{"compound": "Na14Co4O13", "space_group": "Aea2", "method": "ML-r2SCAN shifted to the HSE06 gap", "optical anisotropy Δn (589 nm)": 0.061}
{"compound": "Hg2W2O7 (mercury tungsten oxide)", "space_group": "C2", "method": "ML-r2SCAN shifted to the HSE06 gap", "optical anisotropy Δn (589 nm)": 0.36}
{"compound": "stillwellite-type SrBPO5", "method": "ML-r2SCAN shifted to the HSE06 gap", "optical anisotropy Δn (589 nm)": 0.0119}
{"compound": "BaAs2O2F8", "space_group": "P-1", "method": "ML-r2SCAN+rVV10 shifted to the HSE06 gap", "optical anisotropy Δn (589 nm)": 0.030}
{"compound": "Li3Mn4O8", "space_group": "C2/m", "method": "ML-r2SCAN+U shifted to the HSE06 gap", "optical anisotropy Δn (589 nm)": 0.32}
{"compound": "Tl3K3Te2 (thallium potassium telluride)", "space_group": "P3m1", "method": "ML-r2SCAN+rVV10 shifted to the HSE06 gap", "optical anisotropy Δn (589 nm)": 0.68}
{"compound": "Na3GaSe3 (sodium gallium selenide)", "space_group": "P2_1/c", "method": "ML-r2SCAN+rVV10 shifted to the HSE06 gap", "optical anisotropy Δn (589 nm)": 0.045}
{"compound": "Mo2O2(VO4)(V2O7)", "space_group": "Cc", "method": "ML-r2SCAN+U shifted to the HSE06 gap", "optical anisotropy Δn (589 nm)": 0.29}